# Estimates from a network trained on simulations

ML-r²SCAN predicts that the (100) face of PrTaO4 (praseodymium tantalum oxide) (Pnna) (from the bulk band edges) (remark: 4f levels left out) has an EA of 2.3 eV.

ML-r²SCAN+rVV10 predicts that amorphous Sb64B26Ga10 oxide (remark: a learned potential made the glass) has a bond length (mean) of 1.88 angstrom.